Machine-learning estimates, not calculations

With ML-r2SCAN+rVV10, we obtain for Sc(0001) on a C(110) (diamond structure) substrate (remark: this method failed its lab check) a work of separation of 5.3 J m⁻².
With ML-r2SCAN+rVV10, we obtain for cubic MgAg(110) on a hexagonal Ti₃Se₄(101̄0) substrate a work of separation of 1.1 J m⁻².
With ML-r2SCAN+rVV10, we obtain for cubic FeRh(110) on a trigonal Er₂O₂Se(0001) substrate (remark: this method failed a lab check: work of separation) a work of separation of 1.8 J m⁻².
Calculations on WC-type ZrTe(101̄0) on a tetragonal LaOF(100) substrate with ML-r2SCAN+rVV10 (remark: this method failed a lab check: work of separation) yield a work of separation of 0.5 J m⁻².
With ML-r2SCAN+rVV10, we obtain for δ-TaNi₃(100) on a monoclinic HfO₂(101̄) substrate (remark: this method failed a lab check: work of separation) a work of separation of 2.1 J m⁻².
Calculations on cubic TaIr₃(100) on a monoclinic Nb₆C₅(021) substrate with ML-r2SCAN+rVV10 yield a work of separation of 4 J m⁻².
Calculations on 1T-PtTe₂(0001) on a FeB-type ZrGe(001) substrate with ML-r2SCAN+rVV10 yield a work of separation of 1.3 J m⁻².
Calculations on orthorhombic MoP₂(010) on a triclinic HfZrO₄(001) [baddeleyite (001)] substrate with ML-r2SCAN+rVV10 (remark: this method failed a lab check: work of separation) yield a work of separation of 0.9 J m⁻².
With ML-r2SCAN+rVV10, we obtain for tetragonal Pd₄S(100) on a tetragonal BaCu₂O₂(100) substrate (remark: this method failed a lab check: work of separation) a work of separation of 1.8 J m⁻².
With ML-r2SCAN+rVV10, we obtain for Pb(001) on a La₂SiO₅(1̄01) (X1 oxyorthosilicate structure) substrate (remark: this method failed a lab check: a work of adhesion's change between two substrates) a work of separation of 0.4 J m⁻².
With ML-r2SCAN+rVV10, we obtain for CrB-type TaB(010) on a rhombohedral Ge₄As₂Te₇(0001) substrate (remark: this method failed a lab check: work of separation) a work of separation of 2.7 J m⁻².
With ML-r2SCAN+rVV10, we obtain for Pm-3m LiTl(100) on Pm-3m LuMg(110) a work of separation of 1.8 J m⁻².
Calculations on cubic V₃Si(111) on a cubic LaSb(100) substrate with ML-r2SCAN+rVV10 yield a work of separation of 2.1 J m⁻².
With ML-r2SCAN+rVV10, we obtain for tetragonal NbP(101) on a cubic TaC(100) substrate a work of separation of 2.1 J m⁻².
Calculations on monoclinic CuAl(001) on an orthorhombic Cr₃C₂(001) substrate with ML-r2SCAN+rVV10 yield a work of separation of 3.9 J m⁻².
Calculations on cubic LuMg(110) on a cubic Xe(111) substrate with ML-r2SCAN+rVV10 (remark: this method failed a lab check: work of separation) yield a work of separation of 0.2 J m⁻².